crystal; theory; remark; work of separation W_sep [J/m^2]
P4/mmm MnIr(112) on Pa-3 AgSe2(110); ML-r²SCAN+rVV10; this method failed a lab check; 3.10
P3121 GeO2(10-10) on P2/c InNbO4(010); ML-r²SCAN+rVV10; this method failed a lab check; 2.31
SiGe (110) grown on Na2PtO2 (001); ML-r²SCAN+rVV10; this method failed a lab check; 0.52
MgCu2 (110) grown on Bi2Se3O10 (110); ML-r²SCAN+rVV10; this method failed a lab check; 1.75
K2HgO2 (001) grown on InP (110); ML-r²SCAN+rVV10; this method failed a lab check; 0.20
tetragonal GeO2 (101) grown on CeO2 (110); ML-r²SCAN+rVV10; this method failed a lab check; 0.99
Ni (111) grown on Ba2Nb5O9 (001); ML-r²SCAN+rVV10; this method failed a lab check; 1.84
Li (110) grown on KTaO3 (110); ML-r²SCAN+rVV10; this method failed a lab check; 1.65
Pnma PdSi(011) on P63/mmc Ta3AlC2(0001); ML-r²SCAN+rVV10; this method failed a lab check; 3.93
PrOCl (001) grown on PbSe (100); ML-r²SCAN+rVV10; this method failed a lab check; 0.36
Na4OI2 (001) grown on Si2CN4 (100); ML-r²SCAN+rVV10; this method failed a lab check; 0.33
TbNiSb (110) grown on Ga7Te10 (01-12); ML-r²SCAN+rVV10; this method failed a lab check; 1.38